Machine-learning estimates, not calculations

Task: estimate the surrogate HSE result for the (Lu_Zr + Ga_Zr) complex in monoclinic ZrO2 (remark: shallow levels aren't counted).
Answer: transition level ε(0/-2) measured from the VBM 1.37 eV

Q: What does ML-estimated HSE give for a pair made of vanadium incorporated on the silicon sublattice and molybdenum incorporated on the silicon sublattice in 4H-SiC (remark: shallow levels aren't counted)?
A: The transition level ε(-1/-2) measured from the VBM is 3.03 eV.

Q: What does ML-predicted HSE give for the (N_i + F_i) complex in monoclinic HfO2?
A: The binding energy E_b (positive = bound) for (F_i-N_i)^+1 formed from F_i^-1 + N_i^+2 is 1.26 eV.

Q: What does estimated HSE give for the (Hf_Al + As_O) complex in sapphire (Al2O3) (remark: shallow levels aren't counted)?
A: The transition level ε(+3/+2) measured from the VBM is 1.45 eV.

Task: estimate the ML-estimated r²SCAN result for interstitial chromium (Cr_i) diffusion in Si (singly positive).
Answer: migration barrier 0.76 eV